| compound | method | remark | result |
|---|---|---|---|
| Al0.3125Ga0.6875As0.125P0.875/Al0.875Ga0.125As0.75P0.25 heterostructure, coherently strained to (001)-oriented GaP | ML-HSE06+SOC | this method failed a lab check | electron barrier from Al0.3125Ga0.6875As0.125P0.875 into Al0.875Ga0.125As0.75P0.25 -0.31 eV |
| AlSb0.375As0.625/Al0.5625In0.4375As heterostructure, coherently strained to (110)-oriented InP | ML-HSE06+SOC | this method failed a lab check | electron barrier from AlAs0.625Sb0.375 into In0.4375Al0.5625As -0.30 eV |
| Ga0.25Al0.75P/Al0.875Ga0.125As0.625Sb0.375 heterostructure, coherently strained to (001)-oriented AlAs | ML-HSE06+SOC | this method failed a lab check | electron barrier from Al0.75Ga0.25P into Al0.875Ga0.125As0.625Sb0.375 0.34 eV |
| In0.3125Ga0.6875As0.125Sb0.875/GaSb on GaAs(001) | ML-HSE06+SOC | this method failed a lab check | electron barrier from In0.3125Ga0.6875As0.125Sb0.875 into GaSb 0.22 eV |
| CdS/Hg0.5Cd0.3125Mg0.1875Se on InP(110) | ML-HSE06+SOC | this method failed a lab check | electron barrier from CdS into Hg0.5Cd0.3125Mg0.1875Se -0.47 eV |
| In0.5Ga0.5As0.9375Sb0.0625/Hg0.0625Zn0.5625Cd0.375Se0.9375Te0.0625 heterostructure, coherently strained to (001)-oriented InP | ML-HSE06+SOC | this method failed a lab check | electron barrier from In0.5Ga0.5As0.9375Sb0.0625 into Hg0.0625Zn0.5625Cd0.375Se0.9375Te0.0625 0.23 eV |
| In0.3125Ga0.6875As0.75P0.25/Al0.125Ga0.875As0.875Sb0.125 heterostructure, coherently strained to (001)-oriented GaAs | ML-HSE06+SOC | this method failed a lab check | electron barrier from In0.3125Ga0.6875As0.75P0.25 into Al0.125Ga0.875As0.875Sb0.125 0.22 eV |
| Ge0.125Si0.875/ZnS0.5Se0.125Te0.375 heterostructure, coherently strained to (001)-oriented Ge | ML-HSE06+SOC | this method failed a lab check | electron barrier from Si0.875Ge0.125 into ZnS0.5Se0.125Te0.375 0.76 eV |
| In0.75Ga0.25As0.5Sb0.5/Al0.875Ga0.125As0.3125Sb0.6875 heterostructure, coherently strained to (001)-oriented GaSb | ML-HSE06+SOC | this method failed a lab check | electron barrier from In0.75Ga0.25As0.5Sb0.5 into Al0.875Ga0.125As0.3125Sb0.6875 0.89 eV |
| Al0.875Ga0.125As0.375Sb0.625/AlP0.1875As0.8125 heterostructure, coherently strained to (001)-oriented GaAs | ML-HSE06+SOC | this method failed a lab check | electron barrier from Al0.875Ga0.125As0.375Sb0.625 into AlAs0.8125P0.1875 -0.05 eV |
| GaN/Zn0.9375Cd0.0625O heterostructure, coherently strained to (10−10)-oriented GaN | ML-HSE06+SOC | this method failed a lab check | electron barrier from GaN into Cd0.0625Zn0.9375O -0.50 eV |
| GaSb0.125As0.875/GaP0.25As0.75 heterostructure, coherently strained to (110)-oriented GaAs | ML-HSE06+SOC | this method failed a lab check | electron barrier from GaAs0.875Sb0.125 into GaAs0.75P0.25 0.09 eV |